compound & symmetry & theory & spin splitting Δ$_{CB}$ [meV] \\
\hline
BiAgS2 & Pnma & ML-r2SCAN with spin–orbit coupling & 0.0 \\
InBr2F & C2 & ML-r2SCAN with spin–orbit coupling & 0.1 \\
BiMg$_{2}$LaRb$_{2}$F$_{12}$ & Fm$\bar{3}$m & ML-r2SCAN with spin–orbit coupling & 0.0 \\
C5H7ClAsO4PZn & P21/c & ML-r2SCAN with spin–orbit coupling & 0.0 \\
BaRa4SrZr2Ti2O14 & Pc & ML-r2SCAN with spin–orbit coupling & 0.0 \\
AlSr$_{2}$AsSe$_{5}$ & Cmc2$_{1}$ & ML-r2SCAN with spin–orbit coupling & 5.8 \\
Al$_{2}$SiS & Fmmm & ML-r2SCAN with spin–orbit coupling & 0.0 \\
AlTl$_{2}$CsO$_{3}$ & C2/m & ML-r2SCAN with spin–orbit coupling & 0.0 \\
C$_{24}$H$_{36}$N$_{2}$O$_{6}$Se$_{2}$ & P$\bar{1}$ & ML-r2SCAN with spin–orbit coupling & 0.0 \\
RbZn$_{4}$BS$_{11}$P$_{2}$ & P2$_{1}$/m & ML-r2SCAN with spin–orbit coupling & 0.0 \\
NaCa3SiS3 & I-43m & ML-r2SCAN with spin–orbit coupling & 0.0 \\
Rb2TiICl5 & I4mm & ML-r2SCAN with spin–orbit coupling & 0.0 \\
Ga$_{22}$H$_{28}$Os$_{2}$O$_{4}$ & P$\bar{1}$ & ML-r2SCAN with spin–orbit coupling & 0.0 \\
Rb2NaInBr6 & Cmc21 & ML-r2SCAN with spin–orbit coupling & 0.0 \\
C$_{10}$H$_{12}$O$_{2}$ & P$\bar{1}$ & ML-r2SCAN with spin–orbit coupling & 0.0 \\
Mg$_{3}$OTe$_{2}$ & Pnma & ML-r2SCAN with spin–orbit coupling & 0.0 \\
TiAl$_{2}$CaO$_{6}$ & R3 & ML-r2SCAN with spin–orbit coupling & 5.5 \\
Hg$_{13}$H$_{11}$VO$_{4}$ & P$\bar{1}$ & ML-r2SCAN with spin–orbit coupling & 0.0 \\
Ag12H8I3Cl & P-1 & ML-r2SCAN with spin–orbit coupling & 0.0 \\
Ta$_{2}$CaLiO$_{6}$F & Imma & ML-r2SCAN with spin–orbit coupling & 0.0 \\
Li$_{3}$OF & C2/m & ML-r2SCAN with spin–orbit coupling & 0.0 \\
BaGeOF4 & Pbcm & ML-r2SCAN with spin–orbit coupling & 0.0 \\
Mg$_{2}$CaCs$_{2}$O$_{4}$ & C2/m & ML-r2SCAN with spin–orbit coupling & 0.0 \\
ZnCaSrS$_{3}$ & Cmcm & ML-r2SCAN with spin–orbit coupling & 0.0 \\